Estimated by a model fitted to DFT

ML-HSE06 hybrid DFT run on m-hafnium oxide, vacancy–Cu complex (V_Hf–Cu_i) (remark: shallow levels aren't counted) finished: transition level above valence band (+2/+1) = 0.94 eV
ML-estimated HSE06 hybrid DFT run on baddeleyite (zirconia), Cl–H complex (Cl_i–H_i) (remark: shallow levels aren't counted) finished: transition level above valence band (+1/0) = 3.17 eV